Output of a DFT surrogate for materials that may not exist (not simulated directly)

Crystal; Space group; System; Theory; Remark; Result
Na2O8SnV2; P21, #4; -; ML-DFT (r2SCAN); -; hole mass 8 m_e
GaTe monolayer supported on Sn(100); -; -; ML-r²SCAN+rVV10; -; unrelaxed work of separation 0.3 J/m²
S8V2Zn3; C2/c, #15; -; ML-r²SCAN, quasi-harmonic to first order; -; mean linear thermal expansion at 300 K by r2SCAN 12 10⁻⁶/K
TiZn3/Si(111) metal-semiconductor junction, with In segregation; -; -; ML-r²SCAN with HSE06 band edges; this method failed a lab check; electron barrier 0.4 eV
GaNaO4Si; P63, #173; -; ML-DFT (r2SCAN); -; electron effective mass 0.5 electron masses
F8MnSn2(100) surface; C2/m, #12; from the bulk band edges; ML-hybrid DFT (HSE06); -; ionization energy 7.3 eV
Al5AuS8; F-43m, #216; -; ML-DFT (r2SCAN); -; static dielectric constant 12
BP(110) deposited on BaNb4O6(001); -; -; ML-r²SCAN+rVV10; this method failed a lab check; work of separation 1.1 J/m²